Machine-learning estimates, not calculations

ML-estimated r²SCAN+rVV10 gives MgPd (111)/GaP (111)B (remark: this method failed a lab check: work of separation) a work of separation W_sep of 2.42 J m⁻².
ML-estimated r²SCAN+rVV10 predicts that P63/mmc InSe(0001) on P42/mmc PtS(101) has a work of separation W_sep of 0.27 J m⁻².